# Properties predicted by machine learning for materials that may not exist

P63/mmc Pt2B(0001) on P4/mmm Ca3BN3(110) / ML-r2SCAN+rVV10 with HSE06 band edges (remark: this method failed a lab check) / electron barrier: 0.7 eV
orthorhombic MgScInS₄ (space group Imma, #74) / ML-r2SCAN / formation energy: -1.5 eV per atom
triclinic C₁₄H₁₆S₄ (space group P1̄, #2) / ML-r2SCAN / mean lattice thermal conductivity with one isotope of each element at 300 K by the Boltzmann equation in r2SCAN: 1.8 W/(m K)
tetragonal ordered CsBaAs₀.₅P₀.₅ (space group P4mm, #99) / ML-r2SCAN+rVV10 / mean electron effective mass: 0.3 electron masses
(110)-oriented tetragonal Cs₂HfI₂Br₄ surface (space group I4/mmm, #139) / ML-r2SCAN+rVV10 / surface energy: 0.2 J/m²
Ag2Ti4O9 (space group C2/m), Al on Ti's site / ML-HSE06 (remark: further charges may be stable) / transition level above valence band (0/-1): 0.5 eV
cubic La₂MnSe₄ (space group Fd3̄m, #227) / ML-r2SCAN+rVV10 / estimated band gap: 1.7 eV
a-Sb₂₀Ge₁₉As₁₁Te₄₄Se₆ / ML-r2SCAN+D3 (remark: a learned potential made the glass) / formation energy: 0.0 eV/atom
cubic Zn₂BaAl (space group Fm3̄m, #225) / ML-OFR2 / bulk modulus: 45 GPa
orthorhombic RbNb₃O₈ (space group Cmcm, #63), niobium vacancy (V_Nb) / ML-r2SCAN with HSE06 band edges (remark: further charges may be stable) / transition level above valence band (0/-1): 1.7 eV
Cm AlGa3N4(010) [wurtzite (11-20)] on P6/mmm FeSn(0001) / ML-r2SCAN+rVV10 (remark: this method failed a lab check) / work of separation: 2.3 J/m²
MgPtCd (space group P63/mmc) / ML-r2SCAN / estimated band gap: 0.0 eV
(100)-oriented orthorhombic Pr₇As₂Te₂ surface (space group Imm2, #44) / ML-BEEF-vdW, on RPBE's structures / adsorption energy of S by BEEF-vdW: -3.8 eV
silicon/aluminum niobate interface / ML-r2SCAN with hybrid band edges (remark: a learned potential made the glass; this method failed a lab check) / electron barrier: 0.5 eV
amorphous P41As12S34Se13 / ML-r2SCAN with HSE06's shift (remark: a learned potential made the glass; this method failed a lab check) / estimated Tauc gap: 1.9 eV
crystalline Ir₃Sc/hafnium silicate stack, with 2 interfacial O atoms per nm² / ML-r2SCAN (remark: a learned potential made the glass) / unrelaxed work of separation: 2.3 J/m²
monolayer α-In2Se3 (tetrahedral In down) on RhTe2 / ML-r2SCAN+rVV10 / unrelaxed work of separation: 0.3 J/m²
(010)-oriented orthorhombic Y₂CoC surface (space group Cmcm, #63) / ML-PBEsol / work function: 3.1 eV
orthorhombic NaCrRh₂S₂O₂ (space group Cmcm, #63) / ML-r2SCAN+rVV10 / estimated band gap: 0.0 eV
monoclinic BaCa₄Ge₂N₆ (space group C2/m, #12), Ca_Ba–Ba_Ca double antisite, charge: 0 / ML-r2SCAN / energy to exchange two nearby atoms: 0.3 eV
crystalline Sc3MoC4 on amorphous SiO2 / ML-r2SCAN (remark: a learned potential made the glass) / unrelaxed work of separation: 2.8 J/m²
orthorhombic titanium dicarbide (space group Pcca, #54) / ML-HSE06 / estimated band gap: 0.0 eV
Nb5Tl2Te2 (space group P4/mmm) / ML-PBEsol / shear modulus: 24 GPa
amorphous Ge0.8Ga0.2O1.9 on 4H-SiC / ML-r2SCAN with hybrid band edges (remark: a learned potential made the glass; this method failed a lab check) / electron barrier: -0.2 eV
(120)-oriented tetragonal Nb₃Si surface (space group P4₂/n, #86) / ML-PBEsol / work function: 4.0 eV
amorphous 97.4WO₃-2.6Al₂O₃ (mol%) / ML-r2SCAN with HSE06's shift (remark: a learned potential made the glass; this method failed a lab check) / estimated Tauc gap: 4.0 eV
(010)-oriented orthorhombic cesium trivanadate surface (space group Cmcm, #63) / ML-r2SCAN / adsorption energy of H by r2SCAN: -0.4 eV
a-P₁₇Se₈₃ / ML-r2SCAN+rVV10 (remark: a learned potential made the glass) / density: 3.9 g/cm³
(010)-oriented orthorhombic Na₂O(TeO₃)₂ surface (space group Pcca, #54) / ML-r2SCAN+rVV10 / ionization potential: 6.7 eV
Cs12Na2BeBr17 (space group P4/mmm) / ML-r2SCAN+rVV10 / hole mass: 6 m_e
LaHfMnPt4Au2 (space group Fm-3m), (110) surface / ML-r2SCAN / work function: 3.9 eV
amorphous 55.8SrO-16.3Sc₂O₃-27.9SiO₂ (mol%) / ML-HSE06 (remark: a learned potential made the glass) / estimated gap with tail states: 5.0 eV